Machine-learning estimates for materials that may not exist

formula  space group  functional  speed of sound (longitudinal) [km/s]
HgZnSe2 (mercury zinc selenide)  R3m  ML-r2SCAN+rVV10  3.5
Na5Nb2ZnRuO11  P1  ML-r2SCAN  6.1
Sr5As8  C2/m  ML-r2SCAN+rVV10  4.2
PdIrS6 (palladium iridium sulfide)  Cm  ML-r2SCAN+rVV10  3.7
Zr6CS5  Pbcm  ML-r2SCAN  6.4
CsPrTe4 (cesium praseodymium telluride)  P4/nbm  ML-r2SCAN+rVV10  3.0
Ti2TaBi  P4/mmm  ML-r2SCAN  4.5
AlTa4Au  F-43m  ML-r2SCAN  4.3
La-Pt-Ga compound La2Pt4Ga5  Fmmm  ML-r2SCAN  4.2
HgCuTe2  Cm  ML-r2SCAN+rVV10  2.9
Zr-Ga-In compound ZrGa2In  Fm-3m  ML-r2SCAN  4.4
KEuC2O6  C2/c  ML-r2SCAN  4.8
Ba8Ga12SiSn3Pt16  P-4m2  ML-r2SCAN  3.3
ZnSr2BaSi2O8  Pbcm  ML-r2SCAN  5.9
MgYAlTe4  P21/m  ML-r2SCAN+rVV10  3.4
Mg-Pd-Cd compound MgPd12Cd3  Im-3m  ML-r2SCAN  4.3